1. La3Ga3In2SnO14 (P321): ML-r²SCAN high-frequency edge of the phonon DOS 742 cm⁻¹
2. GaCuOs9PtRh4 (F-43m, no. 216): ML-r²SCAN bulk modulus 321 GPa
3. Pu3Ca2UTe6 (Pnnm, no. 58): ML-r2SCAN+rVV10 maximum sphere-projected spin moment 5.15 μ_B
4. HgB4As4Se (R3m, no. 160), antisite B on the Hg sublattice: ML-r2SCAN with HSE06 band edges (remark: further charges may be stable) trap depth Ec − Et (+/0) 0.71 eV
5. MgWO4 (P-1, no. 2): ML-r2SCAN+rVV10 and r2SCAN binding energy of the electron polaron 344 meV
6. C13H20O3 (P-1, no. 2): ML-r2SCAN+rVV10 m*_DOS (electrons) 8.2 m_0
7. Si2Sn4Pt (P4/mmm, no. 123): ML-r²SCAN volume-normalised absorption cross-section of a small spherical particle in water over 400–700 nm 11.4 μm²/μm³
8. Zr3Bi3H15NO8 (P21): ML-r2SCAN+rVV10 minimum lattice thermal conductivity 0.90 W/mK
9. MgZr4ScMn6 (P-3m1): ML-r²SCAN density of states at the Fermi level 0.81 per eV per atom
10. La4O4TeSe (Cmmm): ML-r2SCAN+rVV10 Debye temp. 274 K
11. InAu6Ge2 (P4/mmm, no. 123): ML-r²SCAN 33 component of the elastic stiffness tensor in Voigt notation 122 GPa
12. CsLiSO4 (Pnma): ML-r²SCAN cohesive energy 4.46 eV per atom
13. Na3BaSr2TeSb2 (Amm2, no. 38): ML-r2SCAN+rVV10 shifted to the HSE06 gap direct-transition absorption onset at α = 10 × 10⁴ cm⁻¹ 2.12 eV
14. C5H6O7U (P21, no. 4): ML-r2SCAN and PBEsol optical reflectivity at photon energies below Eg 0.073
15. Th3Tl5 (Cmcm, no. 63): ML-r²SCAN Poisson ratio (ν) 0.328
16. Np3Sc2SnO7F5 (Cc, no. 9): ML-r²SCAN specific isochoric heat capacity cv at T = 298 K 0.345 J/(g K)